Every entry in this file is a machine-learned estimate of what the listed functional would return, not a calculated or measured result. Some random noise has been added.

With surrogate DFT (r2SCAN), the work of separation after relaxation for the Au(001)/MgGa2O4(001) stack with B at an areal density of 11.6 nm^-2 between the layers (remark: not checked against measurements) is 0.8 J/m².
Next is the Sb(0001)/ZnO(10-10) junction incorporating F impurities at 3.0e14 cm⁻² (remark: not checked against measurements), where surrogate DFT (r2SCAN) puts the relaxed separation energy per unit area at about 0.5 J/m².
We report the surrogate DFT (r2SCAN) relaxed film-substrate work of separation for the Sn(100)/VN(001) interface with 4.0 F atoms per square nanometre (remark: not checked against measurements) as 0.5 J/m².
At the surrogate r2SCAN+rVV10 level, the relaxed separation work (lower of the values for leaving the impurity on the film or on the substrate) for the Al(001)/TaSi2(11-21) interface with an amount of Si equivalent to 1/2 ML (remark: this method has passed no lab check, and failed one on pairs that react) is 1.9 J/m².
